Ga4Se3O (P63mc, No. 186) by ML-r2SCAN+rVV10 and r2SCAN => maximum g_33 over all directions 18 mV m/N